Machine-learning estimates, not calculations

silicon-I, complex of manganese at an interstitial site and manganese at an interstitial site / ML-estimated HSE06 (remark: shallow levels aren't counted) / transition level above valence band (+1/0): 0.87 eV
polar orthorhombic hafnium oxide (Pca2₁, #29), complex of a bromine dopant on an oxygen site and an yttrium dopant on a hafnium site / ML-estimated HSE06 (remark: shallow levels aren't counted) / transition level above valence band (+3/+2): 0.35 eV
3C-SiC (F-43m), Br on C's site next to interstitial Na / ML-predicted HSE06 (remark: shallow levels aren't counted) / transition level above valence band (+2/+1): 2.09 eV
bixbyite yttrium oxide, complex of an oxygen vacancy defect and carbon at an interstitial site / surrogate HSE06 (remark: shallow levels aren't counted) / transition level above valence band (0/-1): 4.21 eV